{"formula": "Al0.625Ga0.375P/GaAs0.875P0.125 on In0.25Al0.75As(001)", "xc": "ML-HSE06 with spin–orbit coupling", "remark": "this method failed a lab check", "conduction band offset (GaAs0.875P0.125 relative to Al0.625Ga0.375P) [eV]": 0.1}
{"formula": "Pm-3m Ti3AlC(110) on Pnnm CrB4(101)", "xc": "ML-r²SCAN+rVV10", "remark": "this method failed a lab check", "interface separation energy [J/m2]": 4.7}